Rough figures, taken from calculations and perturbed at random

| formula | symmetry | case | functional | remark | result |
|---|---|---|---|---|---|
| m-hafnium oxide | - | Liᵢ-C_O complex | approximate HSE06 | at or just beyond a band edge in HSE06 | (−1/−3) CTL above the VBM 6.29 eV |
| IGZO | P2/m | N_O-Mg_Zn complex, alloy in an ordered configuration | approximate HSE06 | - | pairing energy for Mg_Zn⁰ + N_O⁻¹ ⇌ (Mg_Zn–N_O)⁻¹ (positive = bound) -0.28 eV |
| ordered Hf₀.₅Zr₀.₅O₂ | Pc | V_Hf-Si_Hf complex, alloy in an ordered configuration | approximate HSE06 | the host may rearrange around Si_Hf–v_Hf(0); v_Hf(0) can rearrange into a lower defect; the host may rearrange around v_Hf(0); v_Hf can rearrange into a lower defect | pairing energy for neutral pair from neutral constituents (positive = bound) 0.86 eV |
| monoclinic zirconia | P2₁/c | Fᵢ-Al_Zr complex | approximate HSE06 | Al_Zr–F_i(0) can rearrange into a lower defect; Al_Zr–F_i can rearrange into a lower defect; the host may rearrange around F_i(0); F_i can rearrange into a lower defect | pairing energy for neutral pair from neutral constituents (positive = bound) 2.03 eV |
| cubic zinc telluride | - | Hᵢ-V_Te complex | approximate HSE06 | the host may rearrange around v_Te–H_i(-1); v_Te–H_i can rearrange into a lower defect | (+1/−1) CTL above the VBM 1.97 eV |
| HfSiO4 | I41/amd | vacancy of O next to a vacancy of Si | approximate HSE06 | v_O–v_Si(+2) can rearrange into a lower defect; the host may rearrange around v_O–v_Si(+2); the host may rearrange around v_O–v_Si(+1); v_O–v_Si can rearrange into a lower defect | (+2/+1) CTL above the VBM 2.02 eV |
| theta-alumina | - | V_Al-Ga_Al complex | approximate HSE06 | - | (+1/0) CTL above the VBM -0.02 eV |
| BAs | F-43m | Be migration by the interstitial mechanism, zinc-blende, charge +2 | approximate HSE06 | - | barrier to long-range migration in three dimensions 1.54 eV |
| zinc-blende ZnS | - | migration of the Co interstitial, charge state +1, unpaired electrons: 2 | approximate r²SCAN | - | barrier to long-range migration in three dimensions 0.71 eV |
| 3C-silicon carbide | - | migration of the Li interstitial, charge state +1 | approximate r²SCAN | - | barrier to long-range migration in three dimensions 2.21 eV |
| InP | F-43m | Ge migration by the vacancy mechanism, zinc-blende, on In's site, paired with a vacancy of In, charge -2 | approximate HSE06 | - | barrier to long-range migration in three dimensions 2.8 eV |
| h-boron nitride | - | B_N | approximate HSE06 | - | (−1/−2) CTL below the CBM 0.77 eV |
| 2H-aluminum nitride | - | Ca_Al-B_Al complex | approximate HSE06 | - | (0/−1) CTL above the VBM 0.82 eV |
| alpha-quartz silica | P3₂21 | C_O-As_Si complex | approximate HSE06 | As_Si–C_O can rearrange into a lower defect | (0/−1) CTL above the VBM 5.64 eV |
| diamond-cubic Ge | Fd-3m | Sn on Ge's site next to Sn on Ge's site | approximate HSE06 | - | pairing energy for neutral pair from neutral constituents (positive = bound) -0.34 eV |
| zirconium silicate | I4₁/amd | V_O-V_O complex | approximate HSE06 | - | pairing energy for V_O⁰ + V_O⁺¹ ⇌ (V_O–V_O)⁺¹ (positive = bound) 1.22 eV |